ML-r2SCAN gives Li16Mg5W11 (space group I-43m) a shear elastic modulus of 35.4 GPa.
ML-r2SCAN+rVV10 predicts that CaO(110) covered by Cr(110) (remark: this method failed a lab check) has an interfacial cleavage energy of 2.07 J m⁻².
ML-r2SCAN+rVV10 predicts that Sr2SnSe4(100) (space group Ama2) has an ionization energy of 5.08 eV.
ML-r2SCAN predicts that amorphous Si93Zr7 oxynitride with 68% N (remark: a learned potential made the glass) has a zero-frequency dielectric constant of 8.1.
ML-r2SCAN predicts that Sr12Mg2CoMoPd4 (space group P-42m) has an intraband plasma frequency of 1.72 eV.
ML-r2SCAN predicts that Ta2WMo3(102) (space group P-42m) has a surface energy γ of 3.35 J m⁻².
ML-r2SCAN gives the Ni3Mo–a-HfSiO4 interface (remark: a learned potential made the glass) an unrelaxed Wad of 1.06 J m⁻².
ML-r2SCAN predicts that the Ni3Cu–a-SiO2 interface (remark: a learned potential made the glass; this method failed a lab check) has an EWF of 4.27 eV.
ML-r2SCAN gives Zn21Cu3Sn40Ir16 (space group P3m1) an intraband plasma frequency of 2.95 eV.
an ML model of a dielectric-dependent hybrid with spin–orbit coupling gives the junction between β-AlGaO3 and β-Al0.75In0.5Ga0.75O3, strained to β-AlGaO3 (−201) (remark: this method failed a lab check) a VBO (β-AlGaO3 − β-Al0.75In0.5Ga0.75O3) of -0.58 eV.
ML-r2SCAN gives Cu2TiGa (space group Fm-3m) an E_f of -0.27 eV/atom.
ML-r2SCAN predicts that AcLa4TmRu2Rh2O19 (space group P21) has an E_f of -2.43 eV/atom.
ML-r2SCAN+rVV10 with HSE06 band edges gives Fm-3m Cu(111) on an I-42d CdSnAs2(110) substrate (remark: this method failed a lab check) a Schottky barrier to the conduction band of -0.38 eV.
ML-r2SCAN gives Zr3Nb on amorphous SiO2 (remark: a learned potential made the glass; this method failed a lab check) an EWF of 3.68 eV.
ML-HSE06 predicts that a vacant nitrogen site (Va(N)) in Sr2S(CN2) (space group R-3m) (remark: further charges may be stable) has a (+/0) donor level above the valence band of 3.65 eV.
ML-r2SCAN gives PrPd2In (space group R3m) a shear elastic modulus of 29.8 GPa.
ML-r2SCAN+rVV10 gives amorphous As57Sb11Se32 (remark: a learned potential made the glass) a Young's modulus of elasticity of 20.8 GPa.
ML-HSE06 with spin–orbit coupling gives the junction between Zn0.0625Cd0.4375Mg0.5Se and Ga0.125Al0.875Sb, strained to GaSb (110) (remark: this method failed a lab check) a CBO (Al0.875Ga0.125Sb − Zn0.0625Cd0.4375Mg0.5Se) of 0.86 eV.
ML-r2SCAN+rVV10 predicts that amorphous B70Si17Mg10Ti3 oxide (remark: a learned potential made the glass) has a Young's modulus of elasticity of 40.3 GPa.
ML-r2SCAN+rVV10 predicts that Y3Rh4Ge4(103) (space group P2/m) has an E_vac − EF of 3.99 eV.
ML-r2SCAN gives MnAl2Ag7Au9 (space group C222) an intraband plasma frequency of 5.87 eV.
ML-r2SCAN+rVV10 predicts that Cs3Rb3Hg2TeO22(103) (space group P21) has a surface energy γ of 0.28 J m⁻².
ML-r2SCAN+rVV10 gives P63/mmc Ti2AlN(0001) with a P4/mmm TiAl(101) overlayer (remark: this method failed a lab check) a work of separation (WoS) of 4.54 J m⁻².
ML-r2SCAN predicts that Nb in dilute solid solution in bcc wolfram has an enthalpy of solution from the pure element of -0.31 eV.
ML-r2SCAN predicts that SrZr4Zn3Si4O20 (space group C2/c) (at 300 K) has a κL (isotopically pure) of 2.19 W/m-K.
ML-r2SCAN predicts that amorphous Ge0.4Pb0.38Al0.22O1.51 (remark: a learned potential made the glass) has a zero-frequency dielectric constant of 12.3.
ML-r2SCAN gives a neutral O vacancy in Bi2Ru2O7 (space group C2/m) (O-rich) a formation enthalpy of 2.55 eV.
ML-r2SCAN+rVV10 gives a (130)-oriented surface of PaTe(TeH) (space group Cmc21) an ionization energy of 5.16 eV.
ML-r2SCAN+D3 predicts that amorphous Ga0.11Sb0.27Se0.14S0.48 (remark: a learned potential made the glass) has an energy of formation of -0.31 eV/atom.
ML-r2SCAN predicts that the (100) surface of NdMnO3 (space group Pnma) has a surface energy γ of 1.18 J m⁻².
ML-r2SCAN+rVV10 with HSE06 band edges predicts that Ru(0001) on Pb-ended PbTiO3(100) (tetragonal perovskite structure) has a Schottky barrier to the conduction band of 1.05 eV.
ML-r2SCAN+rVV10 with HSE06 band edges gives P-62m Yb3Si5(10-10) on a C2/m As2Te3(100) substrate (remark: this method failed a lab check) a Schottky barrier to the conduction band of 0.20 eV.